These notes report only estimates from a machine-learned model of what the named methods would give, not calculations or measurements. Some random noise has been added.

Going by ML-predicted HSE06, the total neutral-cluster binding energy for a monovacancy with two P and two Be substituted in its first shell in Ge should be about 4.2 eV.
For an overlayer of Sn(100) on Al2O3(100) (β-gallia type) with a sheet density of 1.2e15 H atoms per cm² at the buried interface (remark: this method failed a lab check: a work of adhesion's change between two substrates), we find the ML-predicted r2SCAN+rVV10 work of separation after relaxation to be 0.19 J/m^2.
Our ML-predicted r²SCAN estimate of the energy of segregation (dopant at the optimal interface site minus dopant in the semiconductor) for one Al atom in place of a host Ge atom where RhSi (FeSi type) meets Ge(110) (remark: an idealized interface) is about -1.4 eV.
In this work, the segregation energy (negative when the best interface site is more stable than a site inside the semiconductor) for an extra Ta atom between lattice sites at the interface of a-Ba0.8La0.2O1.1 on Si(100) (remark: an idealized interface; a learned potential made the glass) at the ML-predicted r²SCAN level is -0.01 eV.
In the case of Nb at the Mg position paired with N in an interstitial position in rock salt MgO, the binding energy (positive if they attract) (between neutral defects) from ML-predicted HSE06 is about 5.0 eV.
Checked the ML-predicted HSE06 binding energy E_b for neutral pair from neutral constituents (positive if bound) for a vacancy of Se next to Si on Zn's site in zinc-blende ZnSe (F-43m) and got 1.7 eV.
Based on ML-predicted HSE06, the interstitial binding energy (relative to the existing neutral cluster and a distant neutral interstitial, positive if bound) for the Cl_i defect trapped by the dopant-decorated vacancy Si2V in diamond-cubic Ge (Fd-3m) is estimated at 2.9 eV.
